Machine-learning estimates, not calculations

polar orthorhombic HfO$_{2}$ (Pca2$_{1}$, No. 29), Ag atom occupying a Hf lattice site paired with a C atom occupying a Hf lattice site by ML-estimated HSE06 hybrid DFT (remark: shallow levels aren't counted) -> trap level E$_{t}$ − E$_{v}$ (3+/2+) 0.35 eV
HfZrO4 (Pc), Sc on Zr's site next to Zn on Zr's site, an ordered alloy by estimated HSE06 hybrid DFT (remark: shallow levels aren't counted) -> trap level E$_{t}$ − E$_{v}$ (+/0) 0.6 eV
tetragonal SrTiO3 (I4/mcm), B on Sr's site next to Se on O's site by ML-estimated HSE06 hybrid DFT (remark: shallow levels aren't counted) -> trap level E$_{t}$ − E$_{v}$ (3+/+) 1.36 eV
alpha-CaF$_{2}$, O atom occupying a F lattice site paired with a S atom occupying a F lattice site by ML-HSE06 hybrid DFT (remark: shallow levels aren't counted) -> trap level E$_{t}$ − E$_{v}$ (5+/4+) 0.02 eV